Surrogate-model predictions

Within ML-r2SCAN+rVV10, R-3m Y2C(10-14) on Pm-3m TiIr3(110) is found to have a work of separation of 4.44 J m⁻².
Within ML-r2SCAN+rVV10, cubic AuZn(100) deposited on cubic YNiBi(100) (remark: this method failed a lab check: work of separation) is found to have a work of separation of 2.18 J m⁻².
Within ML-r2SCAN+rVV10, an Y(0001) coating on C49-structured TiSi<sub>2</sub>(001) (remark: this method has passed no lab check, and failed one on pairs that react) is found to have a work of separation of 2.99 J m⁻².
Within ML-r2SCAN+rVV10, a RuAl(110) coating on ZrSi<sub>2</sub>(001) (remark: this method has passed no lab check, and failed one on pairs that react) is found to have a work of separation of 3.72 J m⁻².
orthorhombic PtSi(100) deposited on tetragonal MgSiAs<sub>2</sub>(100) was studied in ML-r2SCAN+rVV10 (remark: this method failed a lab check: work of separation), where its work of separation equals 2.1 J m⁻².
P63/mmc La(0001) on P-6m2 WC(11-20) was studied in ML-r2SCAN+rVV10, where its work of separation equals 3.34 J m⁻².
Within ML-r2SCAN+rVV10, monoclinic Nb<sub>6</sub>C<sub>5</sub>(110) deposited on rhombohedral Pt<sub>3</sub>Te<sub>4</sub>(0001) is found to have a work of separation of 1.74 J m⁻².
cubic YPd<sub>3</sub>(110) deposited on orthorhombic SrGd<sub>2</sub>O<sub>4</sub>(001) was studied in ML-r2SCAN+rVV10 (remark: this method failed a lab check: work of separation), where its work of separation equals 1.45 J m⁻².
Within ML-r2SCAN+rVV10, MoSi2-type TaNi<sub>2</sub>(001) deposited on trigonal Ag<sub>2</sub>BaS<sub>2</sub>(0001) (remark: this method failed a lab check: work of separation) is found to have a work of separation of 1.92 J m⁻².
MoSi2-type TaNi<sub>2</sub>(001) deposited on hexagonal Ti<sub>2</sub>AlC(0001) was studied in ML-r2SCAN+rVV10, where its work of separation equals 4.92 J m⁻².
B20 PdGa(100) deposited on cubic Rb<sub>2</sub>SnCl<sub>6</sub>(100) was studied in ML-r2SCAN+rVV10 (remark: this method failed a lab check: work of separation), where its work of separation equals 0.31 J m⁻².
Within ML-r2SCAN+rVV10, fcc Rh(100) deposited on cubic Cu<sub>3</sub>TaS<sub>4</sub>(110) (remark: this method failed a lab check: work of separation) is found to have a work of separation of 1.97 J m⁻².
bcc Nb(110) deposited on tetragonal CuGaTe<sub>2</sub>(110) was studied in ML-r2SCAN+rVV10 (remark: this method failed a lab check: work of separation), where its work of separation equals 2.31 J m⁻².
a Cd(0001) coating on LiCl(110) was studied in ML-r2SCAN+rVV10 (remark: this method failed a lab check: a work of adhesion's change between two substrates), where its work of separation equals 0.33 J m⁻².
rock-salt InTe(100) deposited on orthorhombic FeAl<sub>3</sub>Si<sub>2</sub>(100) was studied in ML-r2SCAN+rVV10, where its work of separation equals 0.81 J m⁻².
P6222 NbSi2(10-11) on Fm-3m Pb(100) was studied in ML-r2SCAN+rVV10, where its work of separation equals 1.53 J m⁻².
Within ML-r2SCAN+rVV10, a Sr(111) coating on Ta-terminated TaB<sub>2</sub>(0001) (remark: this method has passed no lab check, and failed one on pairs that react) is found to have a work of separation of 1.99 J m⁻².
monoclinic Co<sub>2</sub>Al<sub>9</sub>(001) deposited on orthorhombic Y<sub>3</sub>Ge<sub>5</sub>(001) was studied in ML-r2SCAN+rVV10, where its work of separation equals 2.27 J m⁻².
MAX-phase V<sub>2</sub>GaC(10-10) deposited on rhombohedral KSmS<sub>2</sub>(10-14) was studied in ML-r2SCAN+rVV10 (remark: this method failed a lab check: work of separation), where its work of separation equals 0.72 J m⁻².
Within ML-r2SCAN+rVV10, hexagonal Ru(10-11) deposited on kagome CoSn(10-10) is found to have a work of separation of 3.83 J m⁻².
Within ML-r2SCAN+rVV10, Fm-3m Co2FeAl(100) on P4/nmm CaHCl(001) (remark: this method failed a lab check: work of separation) is found to have a work of separation of 0.62 J m⁻².
Within ML-r2SCAN+rVV10, orthorhombic CaNb<sub>2</sub>O<sub>4</sub>(011) deposited on orthorhombic ScAlN<sub>2</sub>(010) [wurtzite (10-10)] is found to have a work of separation of 2.54 J m⁻².
tetragonal Hf<sub>2</sub>Si(101) deposited on antiperovskite Ti<sub>3</sub>InN(100) was studied in ML-r2SCAN+rVV10, where its work of separation equals 3.36 J m⁻².
cubic LaZn(110) deposited on trigonal BeF<sub>2</sub>(10-11) was studied in ML-r2SCAN+rVV10 (remark: this method failed a lab check: work of separation), where its work of separation equals 1.01 J m⁻².
Within ML-r2SCAN+rVV10, F-43m AlSb(110) on P-43m Cu3TaTe4(110) is found to have a work of separation of 0.67 J m⁻².
an Ir(111) coating on corundum-structured Ga<sub>2</sub>O<sub>3</sub>(0001) was studied in ML-r2SCAN+rVV10 (remark: this method failed a lab check: a work of adhesion's change between two substrates), where its work of separation equals 1.21 J m⁻².
Within ML-r2SCAN+rVV10, Pbcn V2C(010) on C2/m NbAs2(001) is found to have a work of separation of 3.93 J m⁻².
cubic LaH<sub>2</sub>(111) deposited on cubic ZnS(111)A was studied in ML-r2SCAN+rVV10 (remark: this method failed a lab check: work of separation), where its work of separation equals 1.18 J m⁻².
trigonal Ta<sub>2</sub>C(0001) deposited on cubic SrTl(111) was studied in ML-r2SCAN+rVV10, where its work of separation equals 2.37 J m⁻².
Within ML-r2SCAN+rVV10, orthorhombic BaPd(111) deposited on tetragonal WSi<sub>2</sub>(001) is found to have a work of separation of 2.32 J m⁻².
Within ML-r2SCAN+rVV10, Pm-3m LiTl(110) on P63/mmc Tb(10-11) is found to have a work of separation of 1.97 J m⁻².
a Na(110) coating on NaTaO<sub>3</sub>(120) was studied in ML-r2SCAN+rVV10 (remark: this method failed a lab check: a work of adhesion's change between two substrates), where its work of separation equals 0.71 J m⁻².